# Values estimated by a neural network for real and hypothetical materials

Compound  Symmetry  Case  Theory  Lattice component of thermal conductivity (κ_l) [W/(m·K)]
rutile cupric fluoride  P42/mnm  300 K  ML-r²SCAN  7.3